compound & symmetry & method & result \\
\hline
Zn₅O₄F₂ & Pnnm & ML-HSE06 & predicted minimum vertical band gap in the presence of SOC 3.0 eV \\
IrRhVMg & P4mm & ML-r²SCAN & compressional wave velocity 5.2 km/s \\